The numbers that follow are not calculations or measurements: all are machine-learned estimates of what the specified method would give. Some random noise has been added.

Using estimated r2SCAN, we find that the interfacial work of separation for Bi(0001) deposited over 6.5 atoms/nm² of B on Ti-terminated Ti2AlN(0001) (remark: not checked against measurements) is 1.4 J m-2.
The estimated r2SCAN data give the bulk-to-interface transfer energy (dopant energy at the best interface site minus that in the semiconductor) for HfSi2 (C49) on Ge(110) with F at an interstitial site at the interface (remark: an idealized interface) as about -1.4 eV.
Result for an interface holding B at a coverage of 0.62 ML between Ta(110) and C54-type TiSi2(010) (remark: not checked against measurements), estimated r2SCAN level, relaxed work of separation: 4.22 J m-2.
Q: What is the estimated HSE06 binding energy (> 0 is attractive) for neutral defects for a defect pair of a substitutional nitrogen atom and a substitutional tellurium atom in diamond-cubic germanium? A: about 2.0 eV.
Estimated HSE06 predicts the association energy for neutral defects (isolated defects minus complex) for Be on Zr's site next to Br on O's site in ZrSiO4 (I41/amd) to be about 7.36 eV.
At the estimated r2SCAN level, the segregation energy (negative when the best interface site is more stable than a site inside the semiconductor) for substitutional Ga at the interface of Yb3Ge5 (AlB2 type with ordered vacancies) on Si(111) (remark: an idealized interface) is -1.0 eV.
For reference, the estimated r2SCAN segregation energy (negative when the best interface site is more stable than a site inside the semiconductor) for the Sb_Si substitutional defect at the interface of Si(110) with an overlayer of V3Sn (remark: an idealized interface) is -0.7 eV.
In this work, the E<sub>b</sub> for neutral defects (energy cost of separating the pair) for the selenium–copper complex (Se<sub>Si</sub>–Cu<sub>i</sub>) in diamond cubic Si at the estimated HSE06 level is 0.3 eV.
As for the Na_i defect at the boundary between Si(100) and a film of YAs (remark: an idealized interface), the bulk-to-interface transfer energy (dopant energy at the best interface site minus that in the semiconductor) with estimated r2SCAN comes out at about -2.17 eV.
Next is Re-terminated ReB2(0001) coated with RuAl(110), with Al at 10.8 atoms per nm² at the boundary (remark: this method has passed no lab check, and failed one on pairs that react), where estimated r2SCAN+rVV10 puts the work of separation after relaxation at 3.80 J m-2.
